A fitted model's guesses for possibly hypothetical materials:

ML-r2SCAN+rVV10 run on tetragonal AlAgLi2As2 [I-42d] finished: electron band mass = 0.15 m_0
ML-r2SCAN+rVV10 run on Cs2Mg2UBr2Cl8 [P-1] finished: electron band mass = 22 m_0
ML-DFT-r2SCAN run on tetragonal AgGaMg2F8 [I4/mmm] finished: electron band mass = 0.6 m_0
ML-HSE06 with spin-orbit coupling where it matters, over all directions run on orthorhombic Cu3SiO4 [Cmme] finished: electron band mass = 5 m_0